Estimates, from a fitted model

The ML-estimated Debye temperature of NbTaTiCr equals 289 K.
The ML-estimated band gap energy of DyFeO2.97S0.03 equals 1.88 electronvolts.